1. bcc Mo (110)/tetragonal CuInSe<sub>2</sub> (110) interface: ML-r2SCAN+rVV10 closest atomic contact across the interface 2.51 Å
2. SrMgPtAl2 in Imm2: ML-r²SCAN reflectivity at 650 nm 67.3 %